# Values estimated by a neural network for possibly hypothetical materials (not simulated directly)

| Compound | Space group | Theory | Result |
|---|---|---|---|
| Fd-3m C(100) on F-43m ScNiBi(100) | - | ML-r²SCAN+rVV10 with HSE06 band edges | valence band discontinuity ΔE_v (positive if higher in C) -1.28 eV |
| (20-1) monoclinic In5O7 surface | C2/m, no. 12 | ML-r²SCAN+rVV10 | surface energy per unit area 0.90 J m-2 |